Estimated by a model fitted to DFT

ferroelectric orthorhombic hafnium(IV) oxide, vacancy–Li defect pair (V_O–Li_Hf)
functional: ML-HSE06
remark: shallow levels aren't counted
E_CBM - E(2+/1+): 5.28 eV